Machine-learning estimates, not calculations

At the surrogate r²SCAN+rVV10 level, Fm-3m Cu(111) on F-43m ScAuSn(100) (remark: this method failed a lab check: work of separation) shows a work of interfacial separation of 2.22 J m-2.

At the surrogate r²SCAN+rVV10 level, a cubic Co2MnSi (110)/orthorhombic LaCrO3 (001) stack (remark: this method failed a lab check: work of separation) shows a work of interfacial separation of 1.54 J m-2.